Surrogate-model predictions

## α-quartz SiO2 (P3221), Re on Si's site next to Sc on Si's site
ML-estimated hybrid DFT (HSE06) results
binding energy for neutral pair from neutral constituents (positive = bound): 4.15 eV

## wurtzite AlN, Mo hopping between interstitial positions, 1+ charge state
ML-estimated DFT (r2SCAN) results
migration barrier: 2.01 eV

## hexagonal La2O3 (P-3m1, #164), As–As defect pair (As_O–As_O)
ML-predicted hybrid DFT (HSE06) results
binding energy for (As_O–As_O)[+8] from As_O[+3] + As_O[+5] (positive = bound): -0.49 eV

## Ga2O3 (C2/m), C migration by the vacancy mechanism, β-phase, on O's site, paired with a vacancy of O, charge -2
ML-predicted DFT (r2SCAN) results
migration barrier: 3.58 eV

## zinc-blende GaP (F-43m), Si on P's site next to Zn on Ga's site
ML-predicted hybrid DFT (HSE06) results
binding energy for neutral pair from neutral constituents (positive = bound): 0.17 eV

## cubic diamond (C), Pd–S defect pair (Pd_C–S_C)
surrogate hybrid DFT (HSE06) results
binding energy for (Pd_C–S_C)[+2] from Pd_C[0] + S_C[+2] (positive = bound): 1.07 eV

## rutile GeO2, Cl–Ga defect pair (Cl_O–Ga_O)
ML-estimated hybrid DFT (HSE06) results
binding energy for neutral pair from neutral constituents (positive = bound): 1.92 eV

## 3C-SiC, Cr hopping between interstitial positions, 3+ charge state
surrogate DFT (r2SCAN) results
migration barrier: 2.88 eV

## ferroelectric orthorhombic HfO2, Ta–W defect pair (Ta_Hf–W_Hf)
ML-hybrid DFT (HSE06) results
remark: shallow levels aren't counted
(+3/+2) CTL above the VBM: 2.92 eV

## 2H-MoS2 (P63/mmc), C on S's site next to Mg on Mo's site
estimated hybrid DFT (HSE06) results
remark: shallow levels aren't counted
(0/−1) CTL above the VBM: 0.67 eV

## diamond-cubic Ge, Ta hopping between interstitial positions, neutral charge state
surrogate DFT (r2SCAN) results
migration barrier: 1.77 eV

## zinc-blende GaAs, Be–Ti defect pair (Be_Ga–Ti_Ga)
ML-predicted hybrid DFT (HSE06) results
binding energy for (Be_Ga–Ti_Ga)[−1] from Be_Ga[−1] + Ti_Ga[0] (positive = bound): 0.02 eV

## zinc-blende InP (F-43m), Ge on In's site next to Li on In's site
ML-predicted hybrid DFT (HSE06) results
binding energy for (Ge_In–Li_In)[−1] from Ge_In[+1] + Li_In[−2] (positive = bound): 0.61 eV

## HfZrO4 (Pc, #7), Ge–Cr defect pair (Ge_Hf–Cr_i), an ordered alloy
surrogate hybrid DFT (HSE06) results
remark: shallow levels aren't counted
(+3/+2) CTL below the CBM: 3.47 eV

## rhombohedral YOF, W hopping between interstitial positions, 3+ charge state
ML-predicted hybrid DFT (HSE06) results
migration barrier: 2.15 eV

## monoclinic ZrO2, Ba–Si defect pair (Ba_Zr–Si_Zr)
ML-estimated hybrid DFT (HSE06) results
binding energy for (Ba_Zr–Si_Zr)[−2] from Ba_Zr[−2] + Si_Zr[0] (positive = bound): 1.19 eV